Surrogate-model predictions

With ML-estimated r2SCAN+rVV10, we obtain for P4/mmm TaRu(110) on Cmc21 Ag2GeS3(110) (remark: this method failed a lab check: work of separation) an interface separation energy of 3.1 J m⁻².

Calculations on a ThGe(100)/AuZn(100) stack with ML-estimated r2SCAN+rVV10 yield an interface separation energy of 2.39 J m⁻².

Calculations on an Al(111)/Pt2Te3(0001) stack with ML-estimated r2SCAN+rVV10 yield an interface separation energy of 0.7 J m⁻².

With ML-estimated r2SCAN+rVV10, we obtain for a VIr3(110)/Nb3Sn(110) stack an interface separation energy of 5.93 J m⁻².

With ML-estimated r2SCAN+rVV10, we obtain for an Y2C3(100)/NaYS2(10-14) stack (remark: this method failed a lab check: work of separation) an interface separation energy of 1.13 J m⁻².

With ML-estimated r2SCAN+rVV10, we obtain for Fm-3m KBr(100) on Pmc21 ScAlN2(010) [wurtzite (10-10)] an interface separation energy of 0.59 J m⁻².

Calculations on a CoPt(101)/rhombohedral InSe(0001) stack with ML-estimated r2SCAN+rVV10 (remark: this method failed a lab check: work of separation) yield an interface separation energy of 0.74 J m⁻².

Calculations on Fd-3m C(100) on Pnma LaInO3(100) with ML-estimated r2SCAN+rVV10 yield an interface separation energy of 2.25 J m⁻².

Calculations on Ti-terminated Ti5Si3(0001) (Mn5Si3 type) covered by Sc(0001) with ML-estimated r2SCAN+rVV10 (remark: this method has passed no lab check, and failed one on pairs that react) yield a work of interfacial separation per unit area of 2.85 J m⁻².

With ML-estimated r2SCAN+rVV10, we obtain for a NbB2(10-11)/CoSi(111) stack an interface separation energy of 3.62 J m⁻².

Calculations on a ScVO4(101)/GaP(110) stack with ML-estimated r2SCAN+rVV10 yield an interface separation energy of 0.57 J m⁻².

Calculations on Ru(0001) on AlN(10−10) (wurtzite structure) with ML-estimated r2SCAN+rVV10 (remark: this method failed its lab check) yield a work of interfacial separation per unit area of 2.7 J m⁻².